Estimates, from a fitted model

Columns: ML-estimated formation energy [eV/atom]; ML-estimated thermal conductivity [W/(m K)]; ML-estimated highest phonon frequency [cm^-1]; ML-estimated Debye temperature [K]
Ba3GaS4F = -2.34 1.1 408 249
MgPt2CO6 = -1.36 7.9 1262 392
Er2PO2 = -3.05 7.0 556 298
Ti2FeCu = -0.18 16 295 391
GdO2 = -3.28 5.3 745 402
SbC4 = 0.46 39 1539 417
Ge19Pd14 = -0.39 24 242 277
Mg2AlF7 = -3.87 6.9 673 603
Pr10Pt19 = -1.01 13 208 241
LaGa0.09Co4.91 = -0.10 15 278 295
Si4As5 = -0.12 9 461 320
Y4Hg3 = -0.53 11 138 197
Na2FeF6 = -2.65 2.2 599 329
Be9Si6N14 = -1.40 53 969 1194
K2RuF6 = -2.57 1.6 603 267
Cl6Cs2KNd = -2.48 0.71 268 164
Tm2S2Se = -2.30 3.6 286 251
SnTe3 = -0.17 3.6 171 149
Cu8GeTe6 = -0.14 1.1 227 211
RbZn = 0.00 16 149 109
sodium hexafluorohafnate = -3.67 2.6 564 337
CeHS = -1.73 3.0 791 351
PrS16O44 = -1.37 2.2 1410 259
cesium aluminum hydride = -0.31 2.2 1809 189